Estimates, from a fitted model

Short answer: ML-estimated direct gap of Ca$_{3.36}$Sm$_{0.64}$Bi$_{3}$ is 0.37 eV.